Estimated by a model fitted to DFT

formula; method; remark; work of separation [J m-2]
hexagonal Cd(10-11) on top of tetragonal W5Si3(100); estimated r2SCAN+rVV10; -; 2.11
cubic Ni3Ge(111) on top of cubic Ag(100); estimated r2SCAN+rVV10; -; 2.5
I4/mcm Mo2B(101) on P6/mmm LaCu2(0001); estimated r2SCAN+rVV10; -; 3.9
cubic TiRe(100) on top of cubic LiI(100); estimated r2SCAN+rVV10; this method failed a lab check: work of separation; 0.82
cubic TbMg(110) on top of cubic PbS(100); estimated r2SCAN+rVV10; this method failed a lab check: work of separation; 1.96
orthorhombic RuB2(110) on top of tetragonal FePt(101); estimated r2SCAN+rVV10; -; 3.82
cubic Mo(111) on top of cubic NbC(100); estimated r2SCAN+rVV10; -; 3.14
hexagonal Ti5Si3(0001) on top of trigonal AgScSe2(10-10); estimated r2SCAN+rVV10; this method failed a lab check: work of separation; 2.33
rhombohedral Ba2NF(0001) on top of cubic Si(111); estimated r2SCAN+rVV10; -; 1.64
cubic PtIn2(111) on top of trigonal Ti6O(0001); estimated r2SCAN+rVV10; -; 2.81
R-3 ZnPdF6(01-12) on R-3 La4Ti3O12(01-12); estimated r2SCAN+rVV10; -; 1.29
cubic AuZn(110) on top of cubic FeNi3(110); estimated r2SCAN+rVV10; -; 3.32
orthorhombic Pt3Ge2(101) on top of orthorhombic TlF3(101); estimated r2SCAN+rVV10; this method failed a lab check: work of separation; 1.77
rhombohedral Ni3S2(21-31) on top of tetragonal LaCuOS(101); estimated r2SCAN+rVV10; this method failed a lab check: work of separation; 1.11
hexagonal LaGa2(10-11) on top of cubic LaMg(100); estimated r2SCAN+rVV10; -; 1.84
tetragonal CdSnP2(100) on top of cubic KH(100); estimated r2SCAN+rVV10; -; 0.59